Rough figures, taken from calculations and perturbed at random.

The approximate r2SCAN+rVV10 with HSE06 band edges number for the valence offset (film less substrate) of RuGa₂(010) [Fddd] covered by ZnO₂H₂(010) [P2₁2₁2₁] is about -3.9 eV.
Turning to P42/nmc HfO2(001) on R-3m Sr3V2O8(01-12), the approximate r2SCAN+rVV10 with HSE06 band edges valence offset (film less substrate) amounts to 0.9 eV.
Applied to R-3c RhF3(01-12) on R-3c Al2O3(01-12), approximate r2SCAN+rVV10 with HSE06 band edges gives the valence offset (film less substrate) as 1.16 eV.
Using approximate r2SCAN+rVV10 with HSE06 band edges, we find that the valence offset (film less substrate) for AlAs(110) [F4̄3m] covered by Sb₂Se₃(100) [Pnma] is -0.5 eV.
With approximate r2SCAN+rVV10 with HSE06 band edges, the valence offset (film less substrate) for Ia-3 Dy2O3(110) on F-43m InP(110) (remark: 4f levels left out) is -2.34 eV.
Next is GaPO₄(0001) [P3₁21] covered by Ga₂O₃(0001) [R3̄c], where approximate r2SCAN+rVV10 with HSE06 band edges puts the valence offset (film less substrate) at 0.87 eV.
